Estimates, from a fitted model

For each compound: ML-estimated melting point [K]; ML-estimated bulk modulus [GPa]; ML-estimated Young's modulus [GPa]; ML-estimated volume per atom [Å³]; ML-estimated polycrystalline shear modulus [GPa]
CuBa2B6O12 1316 47.6 68 11.88 26.7
Ru2La3 1125 58 46.3 26.2 16.6
InRbTe2 1044 17.4 27.3 36.9 11.0
Rb2SeS4 582 14.7 20.7 29.5 8.0
IrPd [P-6m2, hexagonal] 2082 270 303 14.26 116
Zn8MnTa4O20 1628 149 150 11.65 55
Li8TiO6 1392 88 166 8.70 67
Tm4Hf3O12 2685 169 235 12.70 93
GaMn2Eu3Te12O32 1083 47.3 67 15.30 26.9
PtGdSb 1905 115 135 23.6 53
Pr2Zr 1281 40.8 49.4 30.8 19.0
BiNaSeS 1089 41.6 56 25.2 22.5
InSI 939 18.8 27.1 31.8 10.7
Cs2TeF6 [Fm-3m, cubic] 805 14.9 18.3 21.1 7.0
PbBr4 (plumbic bromide) [P21/c, monoclinic] 395 11.5 13.0 35.7 4.97
Ru3Bi2S2 1289 99 109 18.85 41.3